ML estimates for materials that may not exist (not calculations).

With an ML model of a dielectric-dependent hybrid + spin-orbit coupling, we obtain for β-Sc0.5In0.25Ga1.25O3/β-AlxIn1−xGaO3 (x = 0.75) grown on β-Ga2O3(−201) (remark: this method failed a lab check) a hole barrier from the first layer into the second of 0.10 eV.

Calculations on LaAlxLu1−xO3 (x = 0.5)/CaSnO3 grown on PrScO3(001) with an ML model of a dielectric-dependent hybrid + spin-orbit coupling (remark: this method failed a lab check) yield a hole barrier from the first layer into the second of 1.01 eV.